Surrogate-model predictions for known or invented materials

ML-r²SCAN shifted to the HSE06 gap run on rhombohedral NbEuSr2O6 in R-3, no. 148 finished: no(589 nm) = 1.99
ML-r²SCAN with HSE06 band edges run on orthorhombic MoCu2O4 in Fddd, no. 70, N-for-O substitution, growth conditions giving the lowest defect formation energy (remark: further charges may be stable) finished: E_f(q = -1, EF = E_VBM) = 3.61 eV
ML-r²SCAN shifted to the HSE06 gap run on monoclinic Ga2Al4Y6Ca3O21 in C2, no. 5 finished: Vd = 52.4
ML-r²SCAN run on monoclinic TlCa2O7H7 in C2/c, no. 15 finished: linear pressure coefficient of Eg = 41 meV/GPa
ML-r²SCAN run on trigonal Au3Rh8Zr3Hf2C in P3m1, no. 156 finished: cohesive energy Ec including the spin-orbit interaction = 6.02 eV atom⁻¹
ML-r²SCAN run on tetragonal Ba4La6Co15Si20Ni5 in P-4m2, no. 115 finished: average speed of sound = 3.30 km/s
ML-r²SCAN run on Ta2W5 in I4/mmm finished: √⟨v_F²⟩ = 8.3 ×10⁵ m/s
ML-r²SCAN+rVV10 run on tetragonal In2BaTe4 in P4/nbm, no. 125, 300 K finished: 50% thermal conductivity accumulation frequency = 26.9 cm^-1
ML-r²SCAN with spin–orbit coupling run on InHfO2N in Pnma finished: r2SCAN+SOC band gap = 2.07 eV
ML-r²SCAN run on Ba2Rh3AuSb4 in P-4m2 finished: ratio of absorption cross-section to particle volume for a small sphere suspended in water at wavelengths of 700 to 1350 nm = 8.04 μm²/μm³
ML-r²SCAN run on tetragonal ZnIr6 in I4/mmm, no. 139 finished: cohesive energy = 6.33 eV atom⁻¹
ML-r²SCAN+U run on monoclinic CrSrP2O7 in P2_1/c, no. 14 finished: vibrational free energy at 200 K = 78.8 meV atom⁻¹
ML-r²SCAN+rVV10 run on orthorhombic Cd2S3 in I2_12_12_1, no. 24 finished: cohesive energy = 2.87 eV atom⁻¹
ML-r²SCAN run on hexagonal Gd2OSeF2 in P6_3/m, no. 176, 300 K finished: κL,c = 4.9 W/m·K
ML-r²SCAN run on Y2Ni3Si in R-3m finished: spin polarisation P(EF) = 5 %
ML-r²SCAN run on AlRh2Ga in Fm-3m finished: ratio of absorption cross-section to particle volume for a small sphere suspended in water at wavelengths of 700 to 1350 nm = 7.03 μm²/μm³
ML-r²SCAN+rVV10 run on tetragonal PdIrSr3Ba3 in P-4m2, no. 115 finished: sound velocity vT (shear mode) = 1.49 km/s
ML-r²SCAN run on tetragonal RuFeSrGe2 in I-4m2, no. 119 finished: ε″(633 nm) = 17.1
ML-r²SCAN run on cubic Hf2Ag2Sb2PdAu in F-43m, no. 216 finished: Im ε_inter at ħω = 1.5 eV = 15.9
ML-r²SCAN run on PtRu3Sn2 in P63/mmc finished: ε″(633 nm) = 24.9
ML-HSE06 run on monoclinic CuGa4PSe5S in P2_1, no. 4 finished: predicted smallest direct band-gap energy Eg,dir = 1.94 eV
ML-r²SCAN run on tetragonal Sn4Au3AgHf2 in P-4m2, no. 115 finished: dip reflectance = 55.1 %
ML-r²SCAN+U run on triclinic Ag3Ni2Fe3S6O3 in P-1, no. 2 finished: d ln μ/d ln V of the magnetic moment μ = 0.29
ML-r²SCAN with spin–orbit coupling run on monoclinic KCsGeTe2S in C2/m, no. 12 finished: valence-band spin-splitting energy = 0.00 meV